Surrogate-model predictions for possibly hypothetical materials (not first-principles results)

ML-r2SCANh run on CaBe8Cd3Te12 in P1 finished: estimated band gap = 2.9 eV
ML-r2SCAN run on Al2Sn2O7 (11-1) surface in C2/c finished: surface energy = 1.1 J/m²
ML-HSE06 run on amorphous Al56Sr22Se22 oxide (remark: a learned potential made the glass) finished: estimated gap with tail states = 4.9 eV
ML-r2SCAN run on Ti2Ga3 on top of Ge(110) finished: interface energy = 0.8 J/m²
an ML model of a dielectric-dependent hybrid+SOC run on Sr0.5Ca0.5Zr0.75Sn0.25O3/NaTaO3 heterostructure on Ba0.5Pb0.5Hf0.5Ti0.5O3(001) (remark: this method failed a lab check) finished: electron barrier from the first layer into the second = -1.9 eV
ML-r2SCAN run on Ti13Nb9BiN4 in P63mc, neutral missing N atom (V(N)), N-rich finished: defect formation energy = 4.3 eV
ML-r2SCAN run on KAgSeO4 in P31c finished: hole mass = 4 m_e
ML-HSE06 run on Ag3CrO4F in P-43m finished: estimated band gap = 2.4 eV
ML-r2SCAN run on C11H15NO2 (100) surface in P21, from the bulk band edges finished: ionization potential = 5.2 eV
ML-DD-r2SCANH with spin-orbit coupling run on HgZnSiTe4 in I-4 finished: estimated band gap = 1.7 eV
an ML model of the study of adsorption in HSE06+D4 (starting from r2SCAN's structures) run on Cu2Ir (001) surface in I4/mmm finished: adsorption energy of H by HSE06+D4 = -0.3 eV
ML-r2SCAN run on CsGaMo2O8 in P-3m1, temperature: 300 finished: mean lattice thermal conductivity with one isotope of each element at 300 K by the Boltzmann equation in r2SCAN = 1.6 W/(m K)
ML-r2SCAN run on V2InMo2PC2 in C2/m finished: estimated band gap = 0.0 eV
ML-r2SCAN+U run on Am2VTe2AsO12 in C222 finished: estimated band gap = 0.7 eV
ML-r2SCAN+rVV10 run on Y5Si2Bi2 (041) surface in Cmce finished: work function = 3.5 eV
ML-r2SCAN with HSE06 band edges run on SrMgPF in P63/mmc, Cr at the Sr position (Cr(Sr)), in the growth that favours it most (remark: further charges may be stable) finished: formation energy with Fermi level in mid gap = 2.0 eV
ML-r2SCAN+rVV10 with HSE06 band edges run on HfW2O8 in P-31c, W on Hf's site, in the growth that favours it most (remark: further charges may be stable) finished: formation energy with Fermi level in mid gap = 0.9 eV
ML-r2SCAN run on AlTc on amorphous Al2O3 (remark: a learned potential made the glass) finished: unrelaxed work of separation = 1.8 J/m²
ML-r2SCAN run on Ti15Zn12CuSi2 in Pma2 finished: estimated band gap = 0.0 eV
ML-r2SCAN0 run on K3Na3In3Co3Pt2O16 in P21/c finished: static permittivity = 9
ML-r2SCAN with HSE06 band edges run on ZrNi2Ga on top of CdSe(000-1) (remark: this method failed a lab check) finished: electron barrier = 0.1 eV
ML-r2SCAN run on magnesium niobate (MgNb2O6) in Pbcn, at 300 K finished: isotopically pure lattice thermal conductivity = 6 W/(m K)
ML-r2SCAN run on Nd2ScGaO6 in P21/c finished: electronic permittivity by r2SCAN = 4.5
ML-r2SCAN+rVV10 run on LiInSeS (110) surface in F-43m, from the bulk band edges finished: ionization potential = 6.2 eV
ML-r2SCAN run on Na2CaPbO4 in P2/m finished: electronic permittivity by r2SCAN = 3.9
ML-r2SCAN+rVV10 run on amorphous As-Te-Si (38 at.% Te and 20 at.% Si, balance As) (remark: a learned potential made the glass) finished: formation energy = 0.1 eV/atom
ML-r2SCAN+rVV10 run on BiGaIr2S6 in P21/m, at 300 K finished: isotopically pure lattice thermal conductivity = 7 W/(m K)
ML-r2SCAN+rVV10 run on Hf(0001) on BaO-ended BaTiO3(001) (cubic perovskite structure) (remark: this method failed a lab check) finished: work of separation = 1.3 J/m²
ML-r2SCAN run on Sr3Ca4Ga20Fe12Pd4 in C2/m finished: plasma frequency = 2.4 eV
ML-r2SCAN with HSE06 band edges run on MgSnAsP in Pna21, Al on Sn's site, in the growth that favours it most (remark: further charges may be stable) finished: formation energy with Fermi level in mid gap = 0.6 eV
ML-r2SCAN with HSE06 band edges run on ZrIr2 on top of ZnO(10-10) (remark: this method failed a lab check) finished: electron barrier = -0.3 eV
ML-r2SCAN+rVV10 run on amorphous Te-Sb-Ge-Se (21 at.% Sb, 7 at.% Ge and 7 at.% Se, balance Te) (remark: a learned potential made the glass) finished: density = 5.7 g/cm³